Estimates for ideal, clean interfaces

Q: What does surrogate r²SCAN+rVV10 give for cubic ZrB₁₂(100)/cubic YB₁₂(100)?
A: The work of separation per unit area is 5.4 J m⁻².